Calculated results with some random noise added

[approximate HSE06] monoclinic HfO2, interstitial Cu with the La-on-Hf substitution as its nearest neighbour: fixed-charge binding energy (q = 0) = 0.39 eV
[approximate HSE06] silicon, substitutional Au on the Si sublattice next to a vacancy on the Si site (remark: the host may rearrange around v_Si(-2)): pair binding energy for a Fermi level at the conduction band's bottom = 2.82 eV
[approximate HSE06] crystalline InGaZnO4, with Ga and Zn ordered in rows, complex of hafnium at an indium site and a gallium vacancy (remark: Hf_In–v_Ga can rearrange into a lower defect; v_Ga(-2) can rearrange into a lower defect; v_Ga can rearrange into a lower defect): binding energy (positive if they attract) (Hf_In(+1) + v_Ga(-2) → Hf_In–v_Ga(-1)) = 1.11 eV
[approximate HSE06] zinc-blende GaAs, O in place of one As atom beside As at a Ga site: binding energy of the neutral pair = 1.59 eV
[approximate HSE06] bulk hexagonal BN, nearest-neighbour configuration of the C-on-N substitution and C on the N sublattice: energy released by the reaction C_N(0) + C_N(0) → C_N–C_N(0) = -0.15 eV
[approximate HSE06] wurtzite AlN, Li on Al's site next to Sc on Al's site: reaction energy gain for Li_Al(0) + Sc_Al(0) → Li_Al–Sc_Al(0) = 0.14 eV
[approximate HSE06] β-Ga2O3, C substituting for O paired with a S atom occupying an O site: binding energy of the neutral pair = 1.92 eV
[approximate HSE06] α-Al2O3 [R-3c], Hf_Al-Mg_Al complex: fixed-charge binding energy for Hf_Al(+1) + Mg_Al(0) → Hf_Al–Mg_Al(+1) = -0.2 eV
[approximate HSE06] rutile GeO2 [P42/mnm], complex of Sb replacing a Ge atom and a Sb atom occupying a Ge site: binding energy with the Fermi level at the valence band's top = -0.5 eV
[approximate HSE06] 3C-SiC, V_C defect adjacent to the P-on-Si substitution: equilibrium binding energy at mid-gap = -0.45 eV
[approximate HSE06] wurtzite ZnO [P63mc], F in place of one O atom paired with substitutional N on the O sublattice: binding energy (positive if they attract) (between neutral defects) = 2.1 eV
[approximate HSE06] beta-Si3N4 [P63/m], Mg replacing a Si atom next to a H atom at an interstitial site: binding energy (positive if they attract) (Mg_Si(-1) + H_i(+1) → Mg_Si–H_i(0)) = 0.97 eV